Values estimated by a neural network (not calculations):

ML-r2SCAN+rVV10 run on Ag1 Ca1 N2 Rh1 (P4/nmm) finished: reflectance (λ = 550 nm) = 37.5 %
ML-r2SCAN run on Ga12 Ge1 Mg3 (P4/mmm) finished: reflectance (λ = 550 nm) = 90.1 %
ML-r2SCAN run on Ag2 Cu8 Ni1 (C2/m) finished: reflectance (λ = 550 nm) = 67.9 %
ML-r2SCAN run on K3 Nb6 O16 (C2/m) finished: reflectance (λ = 550 nm) = 14.1 %
ML-r2SCAN run on Mg18Co3Pd5Pt10 (Cmmm) finished: reflectance (λ = 550 nm) = 64.5 %
ML-r2SCAN run on Pd8 Pt1 Zn2 (C2/m) finished: reflectance (λ = 550 nm) = 66.2 %
ML-r2SCAN run on MgNi3Sn2 (P6/mmm) finished: reflectance (λ = 550 nm) = 48.1 %
ML-r2SCAN run on Al4 Au2 Ba1 (Cmmm) finished: reflectance (λ = 550 nm) = 67.1 %